Rough figures, taken from calculations and perturbed at random.

For reference, the approximate r2SCAN+rVV10 work of separation for F-43m GaSb(110) on I41/amd Mg2NF(001) is about 0.7 J/m².
The work of separation obtained with approximate r2SCAN+rVV10 for AgYTe2(101) [P-421m] deposited on La2O2Se(0001) [P-3m1] is 0.95 J/m².
Within approximate r2SCAN+rVV10, the work of separation for Fm-3m Co(100) on P4/nmm InBi(001) comes to 1.5 J/m².
For the work of separation for Zr2InN(0001) [P63/mmc] deposited on Te(10-10) [P3121] (remark: this method failed a lab check: work of separation), the approximate r2SCAN+rVV10 value is about 3.3 J/m².
[approximate r2SCAN+rVV10] The work of separation for ScPdSb(100) [F-43m] deposited on AuBr(001) [P42/ncm] is about 0.5 J/m².
Here the work of separation for Ag2GeS3(110) [Cmc21] deposited on HgCdTe2(001) [P-4m2] [zincblende (100)] is given by approximate r2SCAN+rVV10 as 0.26 J/m².
Based on approximate r2SCAN+rVV10, the work of separation for CuPd(110) on La2O3(0001) (A-type sesquioxide structure) (remark: this method failed a lab check: a work of adhesion's change between two substrates) is estimated at about 1.21 J/m².
With the approximate r2SCAN+rVV10 functional, the work of separation for CdSnP2(110) [I-42d] deposited on RbNdSe2(10-11) [R-3m] works out to about 0.7 J/m².
Based on approximate r2SCAN+rVV10, the work of separation for HgCdTe2(100) [P-4m2] [zincblende (110)] deposited on RaF2(110) [Fm-3m] is estimated at about 0.2 J/m².
